Estimated by a model fitted to DFT

cubic LiBr (110) covered by orthorhombic Ir3Si4 (100) | surrogate r2SCAN+rVV10 (remark: this method failed a lab check: work of separation) | work of separation 0.5 J m⁻²
rhombohedral BaSnF6 (10-10) covered by cubic LaRu2 (100) | surrogate r2SCAN+rVV10 (remark: this method failed a lab check: work of separation) | work of separation 0.9 J m⁻²